Estimates, from a fitted model

Columns: ML-estimated lattice constant a [Å]; ML-estimated hardness [gigapascals]; ML-estimated bulk modulus [GPa]; ML-estimated highest phonon frequency [cm⁻¹]
Cd2Sn2P2.65 (cadmium tin phosphide) (R-3m): 4.175, 2.24, 56, 280
Sr-Ru compound SrRu2 (P63/mmc): 6.53, 4.12, 120, 260
Ba1 Co1 Cu1 Eu1 O5 (P4mm): 3.780, 6.6, 110, 670
Y3Ga4Co29B10 (yttrium gallium cobalt boride) (P4/nmm): 10.51, 11.8, 200, 580
KCdAs (potassium cadmium arsenide) (P4/nmm): 4.544, 1.65, 31, 180
SWN2 (P63/mmc): 4.644, 5.4, 69, 1100
Sr3FeO (strontium iron oxide) (Pm-3m): 6.259, 2.46, 36, 260
BaMg2As2 (barium magnesium arsenide) (P-3m1): 4.518, 4.09, 45, 270
Sc-Zn compound Sc0.92Zn0.08 (P63/mmc): 6.237, 1.20, 58, 240
Ho-Pb-Au compound Ho2PbAu2 (P4/mbm): 7.82, 3.35, 90, 160
Cu-Mg compound Cu3Mg (Fm-3m): 4.963, 2.58, 100, 290
Fe-Ru-Cu compound Fe2Ru2Cu7 (Fd-3m): 5.527, 3.83, 170, 280
CaScCu2O6 (calcium scandium copper oxide) (Fm-3m): 7.35, 8.8, 150, 700
Co2MnTe0.6Ce0.4O6 (R-3): 7.64, 9.7, 160, 700
Mn2CuO3.84Sn0.16 (Fd-3m): 8.49, 7.8, 150, 620
Ba3MgPtO6 (barium magnesium platinum oxide) (R-3c): 10.10, 7.1, 110, 600
BiMg (P63mc): 4.356, 1.05, 34, 200
Nb0.83Ta0.17Se2 (niobium tantalum selenide) (P63/mmc): 3.434, 3.35, 48, 310
BaFe2As1.29P0.71 (I4/mmm): 3.943, 4.27, 73, 340
Ba1 F1 Ni1 P1 (P4/nmm): 4.133, 4.04, 69, 360
LiPtC2 (lithium platinum carbide) (P4/mmm): 3.499, 5.3, 80, 1900
Ba5Pr8Co4O21 (I4/m): 8.12, 6.3, 110, 660
As3 K1 Mg1 O9 (P-6c2): 6.95, 4.73, 64, 990
Ge5 In1 S1 (P4/mmm): 5.415, 2.61, 50, 310